Estimated by a model fitted to DFT

## Bi2Se3(0001) (R-3m) on top of Sr4As2O(101) (I4/mmm)
ML-predicted r²SCAN+rVV10 results
work per unit area to separate the interface into two free surfaces: 0.59 J/m²

## BeSe(110) (F-43m) on top of K2PdCl4(100) (P4/mmm)
ML-predicted r²SCAN+rVV10 results
work per unit area to separate the interface into two free surfaces: 0.12 J/m²

## Pm-3m Ni3Ge(110) on Fm-3m ZrO2(110)
ML-predicted r²SCAN+rVV10 results
remark: this method failed a lab check: work of separation
work per unit area to separate the interface into two free surfaces: 2.87 J/m²

## LaMg3(100) (Fm-3m) on top of ScGe(111) (Cmcm)
ML-predicted r²SCAN+rVV10 results
work per unit area to separate the interface into two free surfaces: 1.58 J/m²